# Values estimated by a neural network for real and hypothetical materials (not simulated directly)

## monoclinic ThZnCs<sub>2</sub>Te<sub>4</sub> in Cc
ML-r2SCAN+rVV10 results
isotropic average of the lattice thermal conductivity tensor at 300 K without isotopic disorder (phonon Boltzmann equation, r2SCAN meta-GGA): 0.51 W m⁻¹ K⁻¹

## tetragonal ordered Ge<sub>0.2</sub>Si<sub>0.8</sub>C in I-4, absolute temperature 300 K
ML-r2SCAN results
monoisotopic lattice thermal conductivity: 231 W m⁻¹ K⁻¹

## monoclinic Y<sub>4</sub>As<sub>2</sub>Se<sub>3</sub> in Cc, temperature: 300
ML-r2SCAN+rVV10 results
isotropic average of the lattice thermal conductivity tensor at 300 K without isotopic disorder (phonon Boltzmann equation, r2SCAN meta-GGA): 3.8 W m⁻¹ K⁻¹

## Zn2CdInSnS5 in P21, temperature: 300
ML-r2SCAN+rVV10 results
isotropic average of the lattice thermal conductivity tensor at 300 K without isotopic disorder (phonon Boltzmann equation, r2SCAN meta-GGA): 2.06 W m⁻¹ K⁻¹

## In4SnO4 in I-4, temperature: 300
ML-r2SCAN+rVV10 results
isotropic average of the lattice thermal conductivity tensor at 300 K without isotopic disorder (phonon Boltzmann equation, r2SCAN meta-GGA): 3.20 W m⁻¹ K⁻¹

## trigonal CoGa<sub>8</sub>Lu<sub>7</sub>Te<sub>7</sub>SeO<sub>48</sub> in P-31c, absolute temperature 300 K
ML-r2SCAN results
monoisotopic lattice thermal conductivity: 7.4 W m⁻¹ K⁻¹

## monoclinic Sc<sub>5</sub>YTe<sub>6</sub>Se<sub>4</sub> in C2, absolute temperature 300 K
ML-r2SCAN+rVV10 results
monoisotopic lattice thermal conductivity: 2.00 W m⁻¹ K⁻¹

## cubic cadmium selenide in F-43m
ML-r2SCAN+rVV10 results
isotropic average of the lattice thermal conductivity tensor at 300 K without isotopic disorder (phonon Boltzmann equation, r2SCAN meta-GGA): 7.2 W m⁻¹ K⁻¹